ML-r2SCAN+U predicts that Ca12Y3InAl4Zr8Si4S48 in C2 has a density of 3.0 g/cm³.